Estimates, from a fitted model

For each compound: ML-estimated band gap [electron-volts]; ML-estimated highest zone-centre phonon frequency [cm⁻¹]; ML-estimated polycrystalline shear modulus [GPa]; ML-estimated total thermal conductivity [W/(cm K)]; ML-estimated Debye temperature [K]
Ca₀.₅Ni₀.₅O, 2.7 570 76 0.099 529
Bi₂TeSe₁.₉₄S₀.₀₆, 0.27 180 20.2 0.0080 170
Cl₃CrF₉N₃, 3.2 1300 6.1 0.0111 196
BaP5AuC3O18, 2.9 1700 18.3 0.0227 315
RbS₃Ta, 1.1 420 15.6 0.0096 195
SrNbAsO2, 0.8 620 54 0.0276 336
MgO₆SSr₂, 6.1 980 72 0.0339 543
C2/c Hf₃Na₄S₁₄, 2.4 460 17.4 0.0171 244
CuGeAs₀.₉Sb₀.₁Se, 0.9 280 29.6 0.0328 268
PS₄Sc, 2.5 610 16.1 0.0330 277
Ia3̄ Be₂.₈₅Mg₀.₁₅As₂, 1.5 620 55 0.110 475
Ru0.2Ir0.8S1.9, 0.67 440 53 0.087 312
Si₀.₂Te₀.₂Ba₀.₈Se₀.₈, 2.3 340 19.9 0.0074 188
I₂S, 2.0 360 6.2 0.0128 113
Ge0.85Sn0.15Te, 0.60 150 18.1 0.0112 201
HoNaS₃, 2.4 390 19.8 0.0146 249
Ag₂Ni₆P₄Se₁₇, 1.0 450 19.9 0.0145 204
Na₀.₉₅Li₀.₀₅F, 10.9 300 29.9 0.097 488
SrIn2As1.7P0.3, 0.42 260 31.6 0.0275 240
CdLiSb, 0.62 230 24.2 0.0312 241
BiCuEuSe₃, 1.1 190 20.6 0.0072 182
Cs₂Mg₃Te₄, 3.2 280 9.8 0.0082 153
Dy₂La₂O₉SnSr, 4.7 680 68 0.0138 419
Mn₂O₆Rb₃, 1.6 740 21.1 0.0166 286
Na0.5Cs0.5O3, 2.4 1200 8.2 0.0088 209
H₄KLuO₅S, 6.1 2900 17.9 0.0112 319
LiBaAsS4, 2.8 480 13.6 0.0144 231
K₂Hg₃Sn₀.₆Ge₁.₄Se₈, 2.0 300 10.8 0.00392 145
K2Fe3Si2S8, 1.8 560 15.2 0.0166 264
Ba₂.₂₅Sr₀.₇₅Er₂O₅Cl₂, 5.2 600 37.3 0.0157 296
Au₂BaO₂, 2.8 550 18.5 0.0136 165
Cs₁.₅Li₀.₅PbO₃, 2.3 640 16.6 0.0087 189